crystal; space group; system; method; result
Sr4TiNb2Bi2O14; P3m1; -; ML-DFT (r2SCAN); static permittivity 79
Pt; Fm-3m; dilute S solute; ML-DFT (r2SCAN); heat of solution from its element 1.8 eV